## MnMo2S8 (P1, #1)
ML-PBEsol+U results
remark: without LO-TO splitting
maximum zone-center phonon frequency (no LO-TO splitting): 494 1/cm

## La6TiZnSi3Se3O15 (P-1, #2)
ML-DFT (r2SCAN) results
remark: without LO-TO splitting
maximum zone-center phonon frequency (no LO-TO splitting): 1001 1/cm

## NaAuF2 (R-3m, #166)
ML-HSEsol results
remark: without LO-TO splitting
maximum zone-center phonon frequency (no LO-TO splitting): 489 1/cm

## K2Ba3Y3Si3H5 (C2/c, #15)
ML-DFT (r2SCAN) results
remark: without LO-TO splitting
maximum zone-center phonon frequency (no LO-TO splitting): 998 1/cm

## La6Mg2Si3Ir2O21 (P-1, #2)
ML-DFT (r2SCAN) results
remark: without LO-TO splitting
maximum zone-center phonon frequency (no LO-TO splitting): 955 1/cm

## Li6H4O5 (Fdd2, #43)
ML-r²SCANh results
remark: without LO-TO splitting
maximum zone-center phonon frequency (no LO-TO splitting): 3208 1/cm

## CoGaO3 (R-3, #148)
ML-r²SCAN+U results
remark: without LO-TO splitting
maximum zone-center phonon frequency (no LO-TO splitting): 702 1/cm

## EuAl3AmO7 (Cmm2, #35)
ML-DFT (r2SCAN) results
remark: without LO-TO splitting
maximum zone-center phonon frequency (no LO-TO splitting): 874 1/cm